ML estimates for possibly hypothetical materials (not calculations):

Compound, Space group, Case, Functional, Remark, Result
AlAsO₄ (aluminium arsenate), P-42₁m, -, ML-HSE06 hybrid DFT, -, electronic permittivity 3.6
Si-P-Ba-O glass (cation ratio Si:P:Ba = 61:27:12), -, -, ML-r2SCAN+rVV10, a learned potential made the glass, formation energy -2.8 eV/atom
MnCoSe₂, P-4m2, -, ML-r2SCAN+rVV10, -, plasma frequency 1.4 eV
aluminum (001) on top of lithium oxide (111), -, -, ML-r2SCAN+rVV10, this method failed a lab check, work of separation 0.4 J/m²
ZnB₄Sb₃, P1, -, ML-PBEsol+SOC, -, resistivity at 300 K 21 μΩ cm
rhodium monotelluride (10-10)/strontium metasilicate (10-1), -, -, ML-r2SCAN+rVV10 with HSE06 band edges, this method failed a lab check, electron barrier 2.9 eV
MnAlSi(110), I4mm, from the bulk band edges, ML-r2SCAN meta-GGA, -, ionization potential 4.5 eV
vanadium diboride/silicon (111) interface, -, -, ML-r2SCAN with HSE06 band edges, this method failed a lab check, electron barrier 0.6 eV
LaSF (lanthanum fluoride sulfide), P6₃/mmc, (10-10) face, ML-r2SCAN+rVV10, -, ionization potential 5.9 eV
Sr₄Re₁₂Ag₁₂Te₃S₂₅, P-1, -, ML-HSE06 hybrid DFT, -, predicted band gap 1.8 eV
Na₃Er₂IrS₆, C2/m, -, ML-HSEsol, -, electronic permittivity 5.4
Mg5ZrPd6, Immm, (123) surface, ML-r2SCAN meta-GGA, -, surface energy 1.2 J/m²
RbLiAl8V2O18, P-3m1, -, ML-HSE06 hybrid DFT, -, electronic permittivity 2.8
amorphous Ho0.7Si0.3O1.41N0.16 on Ga2AsP, -, -, ML-r2SCAN with hybrid band edges, a learned potential made the glass; this method failed a lab check; 4f levels left out, electron barrier 1.9 eV
CuCd2GaS4, Pmn21, -, ML-r2SCAN+rVV10, -, formation energy -0.7 eV per atom
amorphous As17Ga16Si67, -, -, ML-r2SCAN+D3, a learned potential made the glass, formation energy -0.4 eV/atom
W2Fe5SiB2, P4/mbm, "B and W on each other's sites, charge: 0", ML-r2SCAN meta-GGA, -, energy to exchange two nearby atoms 4.0 eV
Fe₃W₂SO₁₂(010), P2/c, from the bulk band edges, ML-r2SCAN+U, -, ionization potential 5.7 eV
gold (001) on top of sodium oxide (111), -, -, ML-r2SCAN+rVV10 with HSE06 band edges, -, electron barrier 2.6 eV
MgSnAsP, "I212121, #24", Tm on the Sn site, ML-HSE06 hybrid DFT, further charges may be stable; 4f levels left out, transition level above valence band (+1/0) 0.2 eV
Pd₈Ge₂Te(211), P4/mmm, -, ML-r2SCAN meta-GGA, -, work function 4.7 eV
Ti₃PtGa₄, R3, -, ML-r2SCAN meta-GGA, -, formation energy -0.6 eV per atom
LaAu₄Zn₂Al, R-3m, -, ML-r2SCAN meta-GGA, -, plasma frequency 5.4 eV
PtZr₁₁S₂₄, P-31m, temperature: 300, ML-r2SCAN+rVV10, -, mean lattice thermal conductivity with one isotope of each element at 300 K by the Boltzmann equation in r2SCAN 4 W/(m K)
Bi-Pb-Nb-W-O glass (cation ratio Bi:Pb:Nb:W = 41:32:14:13), -, -, ML-r2SCAN+rVV10, a learned potential made the glass, Young's modulus 37 GPa
Sc₃MgNi(010), P2₁/m, -, ML-r2SCAN meta-GGA, -, adsorption energy of O by r2SCAN -3.7 eV
LaCuAg, P-62m, -, ML-r2SCAN meta-GGA, -, formation energy -0.2 eV per atom
AlInPt, P4/nmm, -, ML-r2SCAN meta-GGA, -, plasma frequency 7.3 eV
Hf3MoN6, Ibca, -, ML-r2SCANh, without LO-TO splitting, highest zone-center phonon frequency 833 cm⁻¹
titanium aluminide (101) on top of rutile-type silica (110), -, -, ML-r2SCAN+rVV10 with HSE06 band edges, -, electron barrier 3.4 eV
P2/c GdTaO4(001) on P42/nmc HfO2(001), -, -, ML-r2SCAN+rVV10 with HSE06 band edges, 4f levels left out, valence offset (film less substrate) 0.3 eV
Al0.0625Ga0.9375As0.125Sb0.875/Al0.6875Ga0.3125As0.6875Sb0.3125 on GaAs(001), -, -, ML-HSE06+SOC, this method failed a lab check, electron barrier from the first layer into the second 0.0 eV